Estimated by a model fitted to DFT

cubic TmMg (100) grown on tetragonal Nb5Te4 (110); surrogate r2SCAN+rVV10; work of separation per unit area: 1.88 J m⁻²
cubic FeRh (110) grown on monoclinic ScTaO4 (110); surrogate r2SCAN+rVV10 (remark: this method failed a lab check: work of separation); work of separation per unit area: 1.36 J m⁻²